crystal & functional & remark & result \\
\hline
cubic CaO (100)/orthorhombic Si2N2O (100) heterostructure & ML-r2SCAN+rVV10 with HSE06 band edges & - & barrier height for holes going from CaO to Si2N2O 2.10 eV \\
P42/mnm FeF2(001) on Pnma Ba3GeO(010) & ML-r2SCAN+rVV10 with HSE06 band edges & - & barrier height for holes going from FeF2 to Ba3GeO -2.10 eV \\
rhombohedral LaAlO3 (01-12)/tetragonal CuInSe2 (110) heterostructure & ML-r2SCAN+rVV10 with HSE06 band edges & - & barrier height for holes going from LaAlO3 to CuInSe2 -2.09 eV \\
orthorhombic ScAlN2 (010) [wurtzite (10-10)]/tetragonal RbN3 (112) heterostructure & ML-r2SCAN+rVV10 with HSE06 band edges & - & barrier height for holes going from ScAlN2 to RbN3 1.96 eV \\
F-43m GaN(110) on R-3c GaF3(0001) & ML-r2SCAN+rVV10 with HSE06 band edges & - & barrier height for holes going from GaN to GaF3 3.97 eV \\
trigonal SrMg2As2 (0001)/orthorhombic LaAsTe (001) heterostructure & ML-r2SCAN+rVV10 with HSE06 band edges & - & barrier height for holes going from SrMg2As2 to LaAsTe -0.41 eV \\
rhombohedral CuRhO2 (11-20)/monoclinic ScAl3N4 (010) [wurtzite (11-20)] heterostructure & ML-r2SCAN+rVV10 with HSE06 band edges & - & barrier height for holes going from CuRhO2 to ScAl3N4 1.01 eV \\
cubic NbRuSb (110)/cubic KCl (100) heterostructure, coincidence cell 2 & ML-r2SCAN+rVV10 with HSE06 band edges & - & barrier height for holes going from NbRuSb to KCl 4.54 eV \\
cubic GaP (110)/cubic MgS (100) heterostructure & ML-r2SCAN+rVV10 with HSE06 band edges & - & barrier height for holes going from GaP to MgS 1.24 eV \\
ferroelectric orthorhombic ZrO2 (110)/SiC (111)A [F-43m] heterostructure, coincidence cell 3 & ML-r2SCAN+rVV10 with HSE06 band edges & - & barrier height for holes going from ZrO2 to SiC -2.92 eV \\
I41/a CaWO4(001) on P41212 TeO2(100) & ML-r2SCAN+rVV10 with HSE06 band edges & - & barrier height for holes going from CaWO4 to TeO2 -1.46 eV \\
hexagonal AlN (10-10)/monoclinic As2Te3 (100) heterostructure & ML-r2SCAN+rVV10 with HSE06 band edges & - & barrier height for holes going from AlN to As2Te3 -1.56 eV \\
orthorhombic BaZnF4 (010)/zircon-type HfSiO4 (110) heterostructure & ML-r2SCAN+rVV10 with HSE06 band edges & - & barrier height for holes going from BaZnF4 to HfSiO4 -1.06 eV \\
hexagonal CaAgP (0001)/tetragonal AlGaAs2 (112) [zincblende (110)] heterostructure & ML-r2SCAN+rVV10 with HSE06 band edges & - & barrier height for holes going from CaAgP to AlGaAs2 1.28 eV \\
Pna21 CdP2(100) on P42/mnm TiO2(100) & ML-r2SCAN+rVV10 with HSE06 band edges & - & barrier height for holes going from CdP2 to TiO2 2.49 eV \\
rhombohedral Sr3P2O8 (01-12)/monoclinic Nb2O5 (100) heterostructure & ML-r2SCAN+rVV10 with HSE06 band edges & - & barrier height for holes going from Sr3P2O8 to Nb2O5 0.20 eV \\
R-3m SmSI(0001) on I4/m Ba2CaWO6(112) & ML-r2SCAN+rVV10 with HSE06 band edges & 4f levels left out & barrier height for holes going from SmSI to Ba2CaWO6 0.58 eV \\
P-3m1 CaI2(0001) on P-4m2 InGaAs2(100) [zincblende (110)] & ML-r2SCAN+rVV10 with HSE06 band edges & - & barrier height for holes going from CaI2 to InGaAs2 -2.07 eV \\
tetragonal CsAgO (110)/monoclinic As2Se3 (010) heterostructure & ML-r2SCAN+rVV10 with HSE06 band edges & - & barrier height for holes going from CsAgO to As2Se3 0.57 eV \\
orthorhombic AgCu2PS4 (010)/cubic BP (100) heterostructure & ML-r2SCAN+rVV10 with HSE06 band edges & - & barrier height for holes going from AgCu2PS4 to BP -0.29 eV \\
hexagonal WSe2 (0001)/wurtz-stannite Cu2CdSiS4 (110) heterostructure & ML-r2SCAN+rVV10 with HSE06 band edges & - & barrier height for holes going from WSe2 to Cu2CdSiS4 0.28 eV \\
Fm-3m BaSe(100) on R-3c Al2O3(01-12) & ML-r2SCAN+rVV10 with HSE06 band edges & - & barrier height for holes going from BaSe to Al2O3 2.62 eV \\
I4/mmm Ba2ZnN2(110) on P4/nmm Ba2OTe(001) & ML-r2SCAN+rVV10 with HSE06 band edges & - & barrier height for holes going from Ba2ZnN2 to Ba2OTe 0.62 eV \\
Cmcm BaZnOS(010) on P42/ncm AuI(001) & ML-r2SCAN+rVV10 with HSE06 band edges & - & barrier height for holes going from BaZnOS to AuI -0.95 eV \\
enargite Cu3AsS4 (010)/cubic C (110) heterostructure & ML-r2SCAN+rVV10 with HSE06 band edges & - & barrier height for holes going from Cu3AsS4 to C 1.02 eV \\
tetragonal MgF2 (100)/cubic MnSe (100) heterostructure & ML-r2SCAN+rVV10 with HSE06 band edges & - & barrier height for holes going from MgF2 to MnSe -6.65 eV \\
I4/mmm Ba2SnO4(001) on P-3m1 HfS2(0001) & ML-r2SCAN+rVV10 with HSE06 band edges & - & barrier height for holes going from Ba2SnO4 to HfS2 0.75 eV \\
orthorhombic AlTaO4 (010)/orthorhombic Ca3AsN (110) heterostructure & ML-r2SCAN+rVV10 with HSE06 band edges & - & barrier height for holes going from AlTaO4 to Ca3AsN -4.19 eV \\
antifluorite Na2O (110)/cubic CaS (100) heterostructure & ML-r2SCAN+rVV10 with HSE06 band edges & - & barrier height for holes going from Na2O to CaS -0.88 eV \\
P2/c MgWO4(110) on F-43m GaAs(111)B & ML-r2SCAN+rVV10 with HSE06 band edges & - & barrier height for holes going from MgWO4 to GaAs -4.21 eV \\
F-43m CdS(110) on I-42d AgGaS2(101) & ML-r2SCAN+rVV10 with HSE06 band edges & - & barrier height for holes going from CdS to AgGaS2 -0.36 eV \\
R-3m B(01-12) on 6H SiC(0001)B & ML-r2SCAN+rVV10 with HSE06 band edges & - & barrier height for holes going from B to SiC 1.66 eV \\